Rough figures, taken from calculations and perturbed at random

| Compound | Symmetry | Case | Method | Remark | Position of the +5/+4 level above the VBM [eV] |
|---|---|---|---|---|---|
| o-HfO2 | Pca21 | 1NN complex of a single C atom replacing O with Sr substituting for Hf | approximate HSE06 | C_O–Sr_Hf(+5) has rearranged away from the named sites; C_O–Sr_Hf(+5) may not be converged; C_O–Sr_Hf(+4) has rearranged away from the named sites; C_O–Sr_Hf(+4) may not be converged | -0.02 |